{"compound": "Cu4Mo3", "space_group": "R-3m, rhombohedral", "method": "ML-r2SCAN", "shear modulus [GPa]": 75}
{"compound": "Cl8CoGa2", "space_group": "C2/c, monoclinic", "method": "ML-r²SCAN+U+rVV10", "shear modulus [GPa]": 7.9}
{"compound": "PbPt2Tb2", "space_group": "P4/mbm, tetragonal", "method": "ML-r2SCAN", "shear modulus [GPa]": 37.0}
{"compound": "CaF6K4", "space_group": "R-3c, rhombohedral", "method": "ML-r2SCAN", "shear modulus [GPa]": 16.7}
{"compound": "Zr4PdAu", "space_group": "Cmmm", "method": "ML-r2SCAN", "shear modulus [GPa]": 47.4}
{"compound": "B2C2FeMnZr2", "space_group": "P-1, triclinic", "method": "ML-PBEsol", "shear modulus [GPa]": 145}
{"compound": "Cr4PtRu", "space_group": "F-43m, cubic", "method": "ML-r2SCAN", "shear modulus [GPa]": 141}
{"compound": "Ag2F7Zr", "space_group": "P21/c, monoclinic", "method": "ML-r²SCAN+rVV10", "shear modulus [GPa]": 20.4}
{"compound": "Ca6Cu6InMnZn16", "space_group": "P4/mmm, tetragonal", "method": "ML-PBEsol", "shear modulus [GPa]": 27.8}
{"compound": "SnTe6Zr2", "space_group": "P-3m1, trigonal", "method": "ML-r²SCAN+rVV10", "shear modulus [GPa]": 16.0}
{"compound": "Nb2O12TaTl3", "space_group": "I41/amd, tetragonal", "method": "ML-r2SCAN", "shear modulus [GPa]": 67}
{"compound": "Ba3La2N28Si16Zr2", "space_group": "Cm, monoclinic", "method": "ML-r2SCAN", "shear modulus [GPa]": 107}